None of the values below was calculated or measured; each is a machine-learned estimate of what the named method would yield. Some random noise has been added.

With exchange and correlation described by surrogate r2SCAN+rVV10, the relaxed film-substrate work of separation for the CuZn(110)-on-CuAl2-type Ni2B(101) interface carrying a sheet density of 7.3e14 H atoms per cm² (remark: this method has passed no lab check, and failed one on pairs that react) is about 2.52 J/m2.
For a pair of adjacent defects in SiGe, ordered as zinc blende (the real alloy is random) comprising H at an interstitial site and a single N atom replacing Ge, the binding energy (neutral pair relative to its separate neutral parts, positive if bound) at the surrogate HSE06 level of theory is about 2.46 eV.
The surrogate r2SCAN work of separation (relaxed, with the impurity staying on whichever surface gives the lower energy) for Rh(111) in contact with O-ended delafossite-type PdCoO2(0001) across an interface containing N at a dose of 8.3e14 cm^-2 (remark: not checked against measurements) is 1.6 J/m2.
Within surrogate HSE06, the pair binding energy (energy of the isolated neutral defects minus that of the neutral pair) for a single Li atom replacing Hf with an extra Pd atom between lattice sites as its nearest neighbour in HfO2 (Pca21) comes to 6.7 eV.
Surrogate HSE06 puts the defect-defect binding energy for the first-neighbour pair formed by Ru on the Ca sublattice and the Mg-on-Ca substitution in CaF2 (Fm-3m) (remark: all defects neutral) at 1.3 eV.
At the surrogate r2SCAN level, the segregation energy (minimum dopant energy over interface sites minus its energy within the semiconductor) for Au at an interstitial site at the NiGe/SiGe(110) interface (remark: an idealized interface) is -2.48 eV.
Using surrogate HSE06, we find that the neutral complex binding energy for the Ti interstitial and one Si atom in place of a host Ga atom in adjacent positions in the InGaAs2 lattice is 0.0 eV.
What does surrogate HSE06 give for the interstitial trapping energy of an extra Li atom between lattice sites added to a vacancy with two Mg on neighbouring lattice sites in silicon (remark: all defects neutral)? 1.1 eV.
Next is Mo at an interstitial site with interstitial Ta as its nearest neighbour in Ge (Fd-3m), where surrogate HSE06 puts the binding energy (drop in energy from two distant neutral defects to one neutral pair) at about 1.3 eV.
The surrogate HSE06 neutral-pair binding energy (positive when the pair is more stable than its separate neutral parts) for the nearest-neighbour pair of the Se_O substitutional defect and a single Cr atom replacing N in orthorhombic Si2N2O is 0.6 eV.
Modelling an interstitial Mo atom added to a dopant-vacancy complex of composition BiV in Si (Fd-3m) with surrogate HSE06, one finds that the neutral-interstitial binding energy is 2.6 eV.
We report the surrogate HSE06 defect-pair binding energy (all species neutral, positive for attraction) for a complex of an interstitial B atom and the Cr_i defect at nearest-neighbour separation in SiO2 (P3221) as 2.72 eV.
